ML estimates for materials that may not exist (not first-principles results)

## single-layer GaTe supported on MoSi2(110)
ML-r²SCAN+rVV10 results
Wad (unrelaxed): 0.8 J m⁻²

## single-layer TiS3 supported on MoSi2(110)
ML-r²SCAN+rVV10 results
Wad (unrelaxed): 1.7 J m⁻²

## single-layer TiS3 supported on Rh(111)
ML-r²SCAN+rVV10 results
Wad (unrelaxed): 2.4 J m⁻²

## single-layer PtTe2 supported on AuAl2(111)
ML-r²SCAN+rVV10 results
Wad (unrelaxed): 0.9 J m⁻²

## single-layer PtS2 supported on PtTe
ML-r²SCAN+rVV10 results
Wad (unrelaxed): 0.3 J m⁻²

## monolayer Bi2Se3 on TaS2
ML-r²SCAN+rVV10 results
Wad (unrelaxed): 0.3 J m⁻²

## monolayer GaSe on Cu3Au(111)
ML-r²SCAN+rVV10 results
Wad (unrelaxed): 0.6 J m⁻²

## single-layer BiOCl supported on CoSi2(111)
ML-r²SCAN+rVV10 results
Wad (unrelaxed): 0.3 J m⁻²

## single-layer Bi2Se3 supported on Ca2N
ML-r²SCAN+rVV10 results
Wad (unrelaxed): 2.8 J m⁻²

## single-layer Bi2Te3 supported on ZrTe2
ML-r²SCAN+rVV10 results
Wad (unrelaxed): 0.3 J m⁻²

## monolayer α-In2Se3 (octahedral In down) on Fe(110)
ML-r²SCAN+rVV10 results
Wad (unrelaxed): 3.9 J m⁻²

## single-layer GaS supported on Tl(0001)
ML-r²SCAN+rVV10 results
Wad (unrelaxed): 0.3 J m⁻²

## single-layer phosphorene supported on ZrSiS
ML-r²SCAN+rVV10 results
Wad (unrelaxed): 0.3 J m⁻²

## single-layer PtS2 supported on NbC(100)
ML-r²SCAN+rVV10 results
Wad (unrelaxed): 1.1 J m⁻²

## single-layer InSe supported on NbN(100)
ML-r²SCAN+rVV10 results
Wad (unrelaxed): 1.5 J m⁻²

## single-layer MoSSe (S side down) supported on Tl(10-10)
ML-r²SCAN+rVV10 results
Wad (unrelaxed): 0.5 J m⁻²

## single-layer α-In2Se3 (tetrahedral In down) supported on IrTe2
ML-r²SCAN+rVV10 results
Wad (unrelaxed): 0.3 J m⁻²

## single-layer GaSe supported on PtTe
ML-r²SCAN+rVV10 results
Wad (unrelaxed): 0.3 J m⁻²

## monolayer MoSSe (S side down) on Y(0001)
ML-r²SCAN+rVV10 results
Wad (unrelaxed): 2.5 J m⁻²

## single-layer BiOCl supported on Pd(110)
ML-r²SCAN+rVV10 results
Wad (unrelaxed): 0.8 J m⁻²

## single-layer α-In2Se3 (octahedral In down) supported on ZrSiS
ML-r²SCAN+rVV10 results
Wad (unrelaxed): 0.3 J m⁻²

## single-layer h-BN supported on In(101)
ML-r²SCAN+rVV10 results
Wad (unrelaxed): 0.3 J m⁻²

## monolayer InSe on Re(0001)
ML-r²SCAN+rVV10 results
Wad (unrelaxed): 2.3 J m⁻²

## single-layer phosphorene supported on Ti(10-11)
ML-r²SCAN+rVV10 results
Wad (unrelaxed): 6.2 J m⁻²

## monolayer SnS on Zn(10-10)
ML-r²SCAN+rVV10 results
Wad (unrelaxed): 0.5 J m⁻²

## monolayer WSi2N4 on Nb2CS2
ML-r²SCAN+rVV10 results
Wad (unrelaxed): 0.3 J m⁻²

## single-layer Sb2Te3 supported on Td-MoTe2
ML-r²SCAN+rVV10 results
Wad (unrelaxed): 0.3 J m⁻²

## single-layer SnS supported on RuO2(110)
ML-r²SCAN+rVV10 results
Wad (unrelaxed): 1.9 J m⁻²

## single-layer SnS supported on graphite
ML-r²SCAN+rVV10 results
Wad (unrelaxed): 0.3 J m⁻²

## single-layer arsenene supported on NbN(100)
ML-r²SCAN+rVV10 results
Wad (unrelaxed): 1.4 J m⁻²

## monolayer GeS on Zn(0001)
ML-r²SCAN+rVV10 results
Wad (unrelaxed): 0.5 J m⁻²

## single-layer h-BN supported on ZrC(100)
ML-r²SCAN+rVV10 results
Wad (unrelaxed): 0.4 J m⁻²